# Values estimated by a neural network for materials that may not exist

With ML-r2SCAN with HSE06 band edges, we obtain for fluorine incorporated on the tellurium sublattice (F_Te) in Nb3Sb2Te5 [#217] (remark: further charges may be stable) an acceptor ionization energy (0/-) of 0.96 eV.
With ML-r2SCAN, we obtain for Y2Cu5Bi [P-1] a formation energy of -0.28 eV atom⁻¹.